A fitted model's guesses for known or invented materials (not first-principles results)

## Pd6Ca5Si6 (space group Im-3m)
ML-DFT (r2SCAN) results
Debye velocity: 3.52 km/s

## PaMgBiO6 (space group P-31c)
ML-DFT (r2SCAN) results
Debye velocity: 3.30 km/s

## Mg14AgGa (space group Amm2)
ML-DFT (r2SCAN) results
Debye velocity: 3.28 km/s

## Sr2MgRe4Al3 (space group P-4m2)
ML-DFT (r2SCAN) results
Debye velocity: 2.66 km/s

## LaMnZn27Ge2Rh2 (space group Pmn21)
ML-DFT (r2SCAN) results
Debye velocity: 2.69 km/s

## Pt3Ni2Sr3 (space group C2/m)
ML-DFT (r2SCAN) results
Debye velocity: 2.14 km/s

## TiGeMoO6 (space group P-31c)
ML-r2SCAN+U results
Debye velocity: 4.84 km/s

## Ta8Hf (space group I4/mmm)
ML-DFT (r2SCAN) results
Debye velocity: 2.14 km/s

## Sb3AsCr6O24 (space group R3)
ML-DFT (r2SCAN) results
Debye velocity: 2.98 km/s

## Mo6Si5 (space group Ibam)
ML-DFT (r2SCAN) results
Debye velocity: 4.70 km/s

## PdZrF6 (space group R-3)
ML-DFT (r2SCAN) results
Debye velocity: 2.18 km/s

## Ag4Ga3Zn4AlO9 (space group P43212)
ML-DFT (r2SCAN) results
Debye velocity: 2.92 km/s

## SiPt2Zn5 (space group I4/mmm)
ML-DFT (r2SCAN) results
Debye velocity: 2.31 km/s

## Ti3V3Ni2 (space group Pmm2)
ML-DFT (r2SCAN) results
Debye velocity: 3.87 km/s

## Na4ZnN6H12 (space group C2221)
ML-DFT (r2SCAN) results
Debye velocity: 2.79 km/s

## Mo2Si (space group I4/mcm)
ML-DFT (r2SCAN) results
Debye velocity: 4.39 km/s

## SrCu5HgO12 (space group R-3m)
ML-r2SCAN+U results
Debye velocity: 2.96 km/s

## Mn4Ca3Si4 (space group I-43m)
ML-DFT (r2SCAN) results
Debye velocity: 4.03 km/s

## PtCuGe5 (space group P4/mmm)
ML-DFT (r2SCAN) results
Debye velocity: 1.72 km/s

## Pd6Ir2Zn3Hf3 (space group P42/m)
ML-DFT (r2SCAN) results
Debye velocity: 2.42 km/s

## InAg2GeSe4 (space group Pmn21)
ML-r2SCAN+rVV10 results
Debye velocity: 1.61 km/s

## V2ZnK2O7 (space group C2/c)
ML-r2SCAN+U results
Debye velocity: 2.72 km/s

## RhFeEr3Y8Ca3 (space group P-42m)
ML-DFT (r2SCAN) results
Debye velocity: 2.21 km/s

## Au4Ni3Ga9Mg (space group Cmcm)
ML-DFT (r2SCAN) results
Debye velocity: 1.96 km/s

## Cd2Al3CuY2Ca (space group Amm2)
ML-DFT (r2SCAN) results
Debye velocity: 3.14 km/s

## RuIrY4La4Sr6 (space group P4/mmm)
ML-DFT (r2SCAN) results
Debye velocity: 1.93 km/s

## RhAg6Sr2 (space group C2/m)
ML-DFT (r2SCAN) results
Debye velocity: 1.89 km/s

## RbSn2P3O12 (space group P63)
ML-DFT (r2SCAN) results
Debye velocity: 3.94 km/s

## Au18Ga2ZnLa6 (space group P-3m1)
ML-DFT (r2SCAN) results
Debye velocity: 1.38 km/s

## Sn3In3Al2Sc3 (space group Im-3m)
ML-DFT (r2SCAN) results
Debye velocity: 2.08 km/s

## RuZr2ScC (space group P4/mmm)
ML-DFT (r2SCAN) results
Debye velocity: 3.91 km/s

## Au5Rh2La4 (space group P2/m)
ML-DFT (r2SCAN) results
Debye velocity: 1.58 km/s